Learned estimates of DFT results for possibly hypothetical materials (not first-principles results).

1. AlGeTe3 (space group P-31m), (0001) surface: ML-RPBE H adsorption energy (RPBE) 1.39 eV
2. Ni<sub>4</sub>Ga<sub>3</sub>Si (nickel gallium silicide) (space group R3), (0001) surface: ML-RPBE S adsorption energy (RPBE) -1.02 eV
3. BaNbO3 (space group Pnma), (010) surface: an ML model of the study of adsorption in HSE06+D4 (starting from r²SCAN's structures) adsorption energy E<sub>ads</sub> of OH calculated using HSE06 with the D4 dispersion correction -2.00 eV
4. Sc3Rh4Zn (space group R-3m), (11-20) surface: an ML model of the study of adsorption in HSE06 (starting from r²SCAN's structures) hydrogen adsorption energy calculated with the HSE06 hybrid functional -1.01 eV
5. Yb2AlCu (space group P63/mmc), (0001) surface: ML-RPBE N adsorption energy (RPBE) -1.44 eV
6. LiTi<sub>4</sub>N<sub>4</sub> (lithium titanium nitride) (space group I4/mmm), (101) surface: ML-RPBE O adsorption energy (RPBE) -2.38 eV
7. Tb-Ni-Co compound Tb<sub>2</sub>Ni<sub>2</sub>Co (space group Immm), (001) surface: ML-BEEF-vdW, on RPBE's structures H adsorption energy (BEEF-vdW) -0.48 eV
8. Rh<sub>4</sub>Si<sub>13</sub> (rhodium silicide) (space group C2/m), (001) surface: an ML model of the study of adsorption in HSE06+D4 (starting from r²SCAN's structures) HSE06+D4 adsorption energy of hydrogen -0.60 eV
9. In (space group Fm-3m), (211) surface: ML-r²SCAN E<sub>ads</sub> of NH<sub>3</sub> (r2SCAN) -0.41 eV
10. CuMnSnS<sub>4</sub> (copper manganese tin sulfide) (space group Imma), (110) surface: ML-RPBE O adsorption energy (RPBE) 1.57 eV
11. Ta2Ni3As (space group P63/mmc), (0001) surface: ML-BEEF-vdW, on RPBE's structures CO adsorption energy (BEEF-vdW) -1.69 eV
12. Ti-Ru-Mo compound Ti<sub>2</sub>RuMo<sub>2</sub> (space group I4/mmm), (100) surface: an ML model of the study of adsorption in HSE06 (starting from r²SCAN's structures) nitrogen adsorption energy calculated with the HSE06 hybrid functional -2.56 eV
13. Ba<sub>4</sub>Ca<sub>2</sub>Mg<sub>2</sub>O<sub>11</sub> (barium calcium magnesium oxide) (space group Iba2), (011) surface: ML-RPBE RPBE E<sub>ad</sub>(CH<sub>3</sub>) 0.43 eV
14. C17H13ClCuN4O4 (space group P-1), (031) surface: an ML model of the study of adsorption in HSE06 (starting from r²SCAN's structures) hydrogen adsorption energy calculated with the HSE06 hybrid functional -0.07 eV
15. Rh-Au-In compound RhAuIn<sub>4</sub> (space group P6<sub>3</sub>/m), (10-11) surface: ML-r²SCAN E<sub>ads</sub> of CO (r2SCAN) -1.45 eV
16. Sn<sub>2</sub>Ag<sub>4</sub>MnCaTe<sub>8</sub> (001) (space group I-42m): ML-RPBE O adsorption energy (RPBE) 1.37 eV